crystal & symmetry & case & theory & remark & result \\
\hline
As$_{2}$Ca$_{6}$N & P2$_{1}$/c & - & ML-r²SCAN, from the Fermi surface & - & average Drude plasma frequency 1.19 eV \\
LiBiS2 & R-3m & Bi on Li's site & ML-DFT-HSE06 & further charges may be stable & transition level ε(0/1+) measured from the VBM 1.85 eV \\
O$_{6}$ReSr$_{2}$Ti & P2$_{1}$/m & - & ML-r²SCAN+U & - & hole eff. mass 2.08 mₑ \\
Ti2RuO6 & Pmma & - & ML-DFT-r2SCAN & without LO-TO splitting & highest Γ-point phonon frequency 794 cm-1 \\
glassy As$_{0.34}$Sb$_{0.18}$S$_{0.48}$ & - & - & ML-r²SCAN+D3 & a learned potential made the glass & predicted band gap excluding tail states 1.75 eV \\
interface of BaSn$_{0.5}$Zr$_{0.5}$O$_{3}$ with Pb$_{0.5}$Ba$_{0.5}$HfO$_{3}$, coherently strained to (001)-oriented LaScO$_{3}$ & - & - & an ML model of a dielectric-dependent hybrid + SOC & this method failed a lab check & conduction band discontinuity ΔE$_{c}$ (positive if higher in Ba$_{0.5}$Pb$_{0.5}$HfO$_{3}$) -1.53 eV \\
tungsten disulfide & R3m & tungsten-on-sulfur antisite defect & ML-DFT-HSE06 & further charges may be stable & transition level ε(1−/0) measured from the VBM 1.11 eV \\
B$_{4}$FLiO$_{6}$ & C2 & V$_{\mathrm{Li}}$ migration, ion charge: 1, path: the easiest & ML-HSE06 on a learned potential's paths & - & barrier height for migration 0.86 eV \\
ThSnO4 & I41/a & (001) surface & ML-DFT-r2SCAN & - & γ$_{surf}$ 1.12 J m-2 \\
interface of KNbO$_{3}$ with Ba$_{0.5}$Sr$_{0.5}$Hf$_{0.25}$Ti$_{0.75}$O$_{3}$, coherently strained to (001)-oriented Ba$_{0.5}$Pb$_{0.5}$Zr$_{0.5}$Ge$_{0.5}$O$_{3}$ & - & - & an ML model of a dielectric-dependent hybrid + SOC & this method failed a lab check & valence band discontinuity ΔE$_{v}$ (positive if higher in KNbO$_{3}$) 0.09 eV \\
glassy Hf$_{0.53}$Al$_{0.43}$Zr$_{0.04}$O$_{1.785}$ & - & - & ML-r²SCAN+rVV10 & a learned potential made the glass & Young modulus 155 GPa \\
C$_{2}$CrNaO$_{6}$ & R$\bar{3}$ & - & ML-r²SCAN+U & - & hole eff. mass 5.8 mₑ \\